## tetragonal KAgSmTaO5 (P4/nmm, No. 129), 300 K
ML-r2SCAN results
isotopically pure lattice thermal conductivity: 2.24 W m-1 K-1

## orthorhombic BaP10 (Cmc21, No. 36), Zn substitutional on P (Zn_P), growth conditions giving the lowest defect formation energy
ML-r2SCAN with HSE06 band edges results
remark: further charges may be stable
energy of defect formation with the Fermi level at the gap centre: 1.40 eV

## monoclinic NiHfWN4 (P21/m, No. 11)
ML-r2SCAN results
hole effective mass: 1.26 m₀

## hexagonal LaAg5(10-12) surface (P6/mmm, No. 191)
ML-r2SCAN results
electron work function: 3.63 eV

## melt-quenched amorphous La14.1Si12Ta8.2O65.7
ML-r2SCAN+rVV10 results
remark: a learned potential made the glass
modulus of elasticity: 78 GPa

## Mn8PaSb2 (C2/m)
ML-r2SCAN results
plasma frequency: 1.87 eV

## GaAs/AlxGa1−xAs (x = 0.625) heterostructure (substrate: GaAs(110))
ML-HSE06 + SOC results
remark: this method failed a lab check
conduction-band edge of Al0.625Ga0.375As above that of GaAs: 0.29 eV

## tetragonal TiNbCu(103) surface (P4/nmm, No. 129)
ML-r2SCAN results
electron work function: 4.33 eV

## amorphous Si52Bi24Pb24 oxide
ML-r2SCAN with HSE06's shift results
remark: a learned potential made the glass; this method failed a lab check
predicted Tauc gap: 4.10 eV

## tetragonal Zn2In2Co3Au3 (P-4m2, No. 115)
ML-r2SCAN results
bulk modulus B_0: 120 GPa

## amorphous W73Sc17Mo10
ML-r2SCAN results
remark: a learned potential made the glass; the modulus is about 15% above a fully relaxed glass's
modulus of elasticity: 159 GPa

## Zn4Fe2O7 (P63/mmc)
ML-r2SCAN results
predicted band-gap energy: 1.12 eV

## triclinic C18H15Cl3O2 (P-1, No. 2)
ML-r2SCAN+rVV10 results
hole effective mass: 10.3 m₀

## monolayer BiOCl on TiSe2
ML-r2SCAN+rVV10 with HSE06 band edges results
remark: this method failed a lab check
n-type SBH: 0.79 eV

## orthorhombic ordered GaAs0.25P0.75 (Amm2, No. 38)
ML-r2SCAN results
r2SCAN electronic dielectric constant: 9.9

## Pb5Rh4Hg2 (I4/mmm), (001) surface
ML-r2SCAN results
E_ad of Cl using r²SCAN: -0.49 eV

## Sr5Mg6Al7Rh2 (R3)
ML-r2SCAN results
E_f: -0.28 eV atom⁻¹

## PbTixGe1−xO3 (x = 0.25)/NaSbO3 heterostructure (substrate: CaZrO3(001))
an ML model of a dielectric-dependent hybrid + SOC results
remark: this method failed a lab check
valence-band edge of PbTi0.25Ge0.75O3 above that of NaSbO3: 1.50 eV

## fcc gallium, Sc as a dilute alloying solute
ML-r2SCAN results
enthalpy of dissolution of the solute from its elemental form: -1.53 eV

## I4/mmm In(110) on I4/m Ga2Te5(100)
ML-r2SCAN+rVV10 results
remark: this method failed a lab check
W_sep: 0.52 J/m²

## cubic BaCaMgZn (F-43m, No. 216)
ML-r2SCAN results
predicted band-gap energy: 0.00 eV

## monoclinic PdMo4(20-1) surface (C2/m, No. 12)
ML-r2SCAN results
electron work function: 4.33 eV

## film of TiC on Cd2SeTe(001)
ML-r2SCAN results
interfacial energy σ: 0.58 J/m²

## orthorhombic Bi5Te2Se3I5 (Pnma, No. 62)
ML-rev-vdW-DF2 results
E_f: -0.33 eV atom⁻¹